Neural-network predictions for known or invented materials.

According to ML-r²SCAN+rVV10, CuZn(110) on OsB2(110) (ruthenium diboride structure) has an interfacial separation of 1.8 Å.

At the ML-r²SCAN+rVV10 level, NiAl (110) on top of SrVO3 (110) shows an interfacial separation of 1.7 Å.

At the ML-r²SCAN+rVV10 level, AgMg (110) on top of rutile-type GeO2 (100) shows an interfacial separation of 1.4 Å.

According to ML-r²SCAN+rVV10, Cu3Au (111) on top of C54-type TiSi2 (111) has an interfacial separation of 1.5 Å.

According to ML-r²SCAN+rVV10, In (101) on top of WC-ended W2C (110) has an interfacial separation of 1.8 Å.

At the ML-r²SCAN+rVV10 level, NiAl (110) on top of CeO2 (110) shows an interfacial separation of 1.8 Å.

At the ML-r²SCAN+rVV10 level, Al (001) on top of rutile-type SiO2 (110) shows an interfacial separation of 1.9 Å.

At the ML-r²SCAN+rVV10 level, Ag(111) on Si-ended W5Si3(110) (W5Si3 structure) shows an interfacial separation of 1.9 Å.

At the ML-r²SCAN+rVV10 level, Rh(001) on RuB2(110) (ruthenium diboride structure) shows an interfacial separation of 1.6 Å.

At the ML-r²SCAN+rVV10 level, Pd (111) on top of Mo5Si3 (101) shows an interfacial separation of 1.7 Å.

According to ML-r²SCAN+rVV10, RuAl(110) on Ca-ended CaSnO3(010) (orthorhombic perovskite structure) has an interfacial separation of 2.3 Å.

At the ML-r²SCAN+rVV10 level, Rh (111) on top of LaB6 (111) shows an interfacial separation of 1.7 Å.

According to ML-r²SCAN+rVV10, Mo (110) on top of YF3 (010) has an interfacial separation of 2.2 Å.

At the ML-r²SCAN+rVV10 level, Tl (0001) on top of VN (001) shows an interfacial separation of 2.7 Å.

At the ML-r²SCAN+rVV10 level, Cu(001) on Mo-ended MoC(0001) (tungsten carbide structure) shows an interfacial separation of 2.2 Å.

At the ML-r²SCAN+rVV10 level, Os(0001) on NbN(001) (rock salt structure) shows an interfacial separation of 2.2 Å.